# A fitted model's guesses for materials that may not exist

ML-r2SCAN+rVV10 with HSE06 band edges run on Si(100)/CsGeI3(11-20) finished: E_v(Si) - E_v(CsGeI3) = -0.5 eV
ML-r2SCAN+rVV10 with HSE06 band edges run on R-3 ZnPdF6(0001) on F-43m BeS(110) finished: E_v(ZnPdF6) - E_v(BeS) = -2.4 eV
ML-r2SCAN+rVV10 with HSE06 band edges run on SnSe(100) (Pnma)/CsHgF3(100) finished: E_v(SnSe) - E_v(CsHgF3) = 1.6 eV
ML-r2SCAN+rVV10 with HSE06 band edges run on Sr2NBr(10-14)/PbCl2(001) finished: E_v(Sr2NBr) - E_v(PbCl2) = 2.4 eV
ML-r2SCAN+rVV10 with HSE06 band edges run on Si(100)/SiC2N4(100) finished: E_v(Si) - E_v(SiC2N4) = 2.2 eV
ML-r2SCAN+rVV10 with HSE06 band edges run on rhombohedral BaTiO3(11-20)/ErNiSb(100) (remark: 4f levels left out) finished: E_v(BaTiO3) - E_v(ErNiSb) = -3.6 eV
ML-r2SCAN+rVV10 with HSE06 band edges run on Ge(111)/Ge(111), lattice match 2 finished: E_v(film) - E_v(substrate) = 0.0 eV
ML-r2SCAN+rVV10 with HSE06 band edges run on AlInP2(112) [zincblende (110)]/CdZnTe2(100) [zincblende (110)] finished: E_v(AlInP2) - E_v(CdZnTe2) = -0.4 eV
ML-r2SCAN+rVV10 with HSE06 band edges run on LiOH(001)/cubic LaAlO3(100), lattice match 2 finished: E_v(LiOH) - E_v(LaAlO3) = -1.4 eV
ML-r2SCAN+rVV10 with HSE06 band edges run on I4/mmm Sr2TiO4(001) on Fm-3m SrTe(100) finished: E_v(Sr2TiO4) - E_v(SrTe) = -1.8 eV
ML-r2SCAN+rVV10 with HSE06 band edges run on AgGaS2(101)/Si(110), lattice match 2 finished: E_v(AgGaS2) - E_v(Si) = -0.9 eV
ML-r2SCAN+rVV10 with HSE06 band edges run on cubic ZnS(111)B/Ag2BaS2(10-11) finished: E_v(ZnS) - E_v(Ag2BaS2) = -0.3 eV